Machine-learning estimates, not calculations

At the estimated r2SCAN+rVV10 level, Ba3MgNb2O9(11-20) with a MgCu2(110) overlayer (remark: this method failed a lab check: work of separation) shows an ideal work of separation of 1.3 J m-2.